Rough figures, taken from calculations and perturbed at random

beta-Ga2O3 in C2/m, no. 12, Be at the Ga position paired with Be at the Ga position (Be(Ga)–Be(Ga)); approximate HSE06; E_bind (E_F at the CBM, positive = bound) -0.27 eV
diamond (C), substitutional P paired with substitutional O (P(C)–O(C)); approximate HSE06; E_bind (neutral defects, positive = bound) 3.43 eV
alpha-Al2O3 in R-3c, Cl on O's site next to Hf on Al's site; approximate HSE06 (remark: Cl_O–Hf_Al(0) has rearranged away from the named sites; the host may rearrange around Cl_O–Hf_Al(0)); (+/0) donor level below the conduction band 2.09 eV
wurtzite GaN, N vacancy paired with Li at the Ga position (V(N)–Li(Ga)); approximate HSE06; E_bind (E_F at midgap, positive = bound) 2 eV
monoclinic HfO2 in P2_1/c, no. 14, interstitial F paired with Si at the Hf position (F(i)–Si(Hf)); approximate HSE06 (remark: the host may rearrange around Si_Hf–F_i(0); Si_Hf–F_i can rearrange into a lower defect; the host may rearrange around F_i(0); F_i can rearrange into a lower defect); E_bind (Si(Hf)⁰ + F(i)⁰ -> (Si(Hf)–F(i))⁰, positive = bound) 1.23 eV
beta-Si3N4 in P63/m, B on Si's site next to P on Si's site; approximate HSE06; (0/2-) transition level above the valence band 4.39 eV
ZnGaInO4 in P2/m, no. 10, Sn at the Ga position paired with F at the O position (Sn(Ga)–F(O)), compositionally ordered alloy; approximate HSE06; E_bind (F(O)⁺ + Sn(Ga)⁺ -> (F(O)–Sn(Ga))²⁺, positive = bound) -0.93 eV
zinc-blende GaSb in F-43m, Te on Sb's site next to interstitial H; approximate HSE06 (remark: the host may rearrange around Te_Sb–H_i(0); at or just beyond a band edge in HSE06); (2+/0) transition level above the valence band 0.56 eV